# Output of a DFT surrogate (not calculations)

We ran an ML model of a calculation of effective masses (r2SCAN on HSE06's structure, without spin-orbit coupling) on Si3SnO8 in Immm and found that its average hole effective mass is 1.4 m_0.

When TiGa2SnSb2O12 in C2 is calculated with ML-DFT (r2SCAN), the high-frequency dielectric constant ε_∞ (r2SCAN) is 4.5.

When CsSrI3 in P4/mbm is calculated with ML-r2SCAN+rVV10, the electron effective mass m* is 0.5 m_0.

When the (0 0 1) Rb3SbSe4 surface in Pnma (from the bulk band edges) is calculated with ML-r2SCAN+rVV10, the IP is 4.6 eV.

We ran ML-r2SCAN with HSE06 band edges on a Pd3P contact to cadmium selenide (10-10) (remark: this method failed a lab check) and found that its Schottky barrier Φ_n is 0.1 eV.

When the (1 0 1) SnPSe surface in Pnma (from the bulk band edges) is calculated with ML-hybrid DFT (HSE06), the IP is 5.1 eV.

When CeBr3F in C2/m is calculated with ML-r2SCAN+rVV10, the estimated band gap E_g is 0.7 eV.

We ran ML-r2SCAN with HSE06 band edges on the oxygen vacancy in Mn2WO5 in Cc (in the growth environment that most promotes this defect) (remark: further charges may be stable) and found that its defect formation energy with E_F halfway between the VBM and CBM is 1.1 eV.

When the (10-10) ordered K0.25Li1.75SiPd surface in P6_3/mmc is calculated with ML-DFT (r2SCAN), the work function Φ is 2.9 eV.

We ran ML-DFT (r2SCAN) on Na2FeRh3O7 in P6_3/mmc and found that its electron effective mass m* is 9 m_0.

We ran ML-DFT (r2SCAN) on Zn5In2Si3Sn2P12 in I-4 and found that its electronic dielectric constant is 10.

When K2ReCl5F in I4mm is calculated with ML-r2SCAN+rVV10, the electron effective mass m* is 8 m_0.

We ran ML-hybrid DFT (HSE06) on the (021) surface of ThGeSe3 in P21/m (from the bulk band edges) and found that its IP is 5.7 eV.

We ran ML-r2SCAN+rVV10 on melt-quenched amorphous ZrAsSe (atomic ratio Zr:As:Se = 30:21:49) (remark: a learned potential made the glass) and found that its gravimetric density is 5.2 g cm⁻³.

We ran ML-r2SCAN+rVV10 with HSE06 band edges on a magnesium-on-aluminum substitution in SrAl2Se4 in Fddd (remark: further charges may be stable) and found that its (0/-) thermodynamic transition level above the valence band edge is 0.8 eV.

We ran ML-DFT (r2SCAN) on SnZn6Al3 in P-3m1 and found that its estimated band gap E_g is 0.0 eV.